Learned estimates of DFT results for possibly hypothetical materials:

Q: What does ML-r²SCAN+rVV10 give for ZnSbN (Cm)?
A: The wavelength (dip in reflectance) is 501 nm.

Q: What does ML-r²SCAN give for Y2MgSnC (P4/mmm)?
A: The wavelength (dip in reflectance) is 534 nm.

Task: estimate the ML-r²SCAN+rVV10 result for Ce3Gd6Sb2Ru (I-42d).
Answer: wavelength (dip in reflectance) 488 nm

Task: estimate the ML-r²SCAN result for In7Pt2Hf (Im-3m).
Answer: wavelength (dip in reflectance) 571 nm